hexagonal LaHgSn (P6$_3$mc, #186), (10$\bar{1}$0) face by ML-r²SCAN -> surface energy 0.92 J/m2
Cr3FeRh4 (I4/mmm), (001) surface by ML-r²SCAN -> work function 4.32 eV
triclinic C$_8$H$_7$EuO$_9$Te (P$\bar{1}$, #2) by ML-r2SCAN+rVV10 -> hole mass 7.3 m_e
Tb/AlN (10$\bar{1}$0) by ML-r²SCAN -> interface energy 0.42 J/m²
monoclinic VPd$_5$Pt$_4$ (C2/m, #12) by ML-r²SCAN -> bulk modulus 218 GPa
cubic AlAs (F$\bar{4}$3m, #216), single Al ↔ As site swap, charge: 0 by ML-r²SCAN -> energy to exchange two nearby atoms 4.83 eV
rhombohedral La$_6$V$_2$CO (R$\bar{3}$m, #166) by ML-r²SCAN -> shear modulus 22.8 GPa
amorphous Si69Al29Ta2 oxide by ML-HSE (remark: a learned potential made the glass) -> predicted gap with tail states 5.82 eV